Values estimated by a neural network for materials that may not exist (not calculations).

| compound | theory | remark | work of interfacial separation [J/m²] |
|---|---|---|---|
| rhombohedral RbLaO2 (0001)/rhombohedral diyttrium carbide (0001) | ML-r2SCAN+rVV10 | this method failed a lab check | 0.21 |